glassy Si₂₇.₄Hf₁₂.₉O₁₇.₉N₄₁.₈
functional: ML-r2SCAN+rVV10
remark: a learned potential made the glass
formation energy E_f: -1.80 eV/atom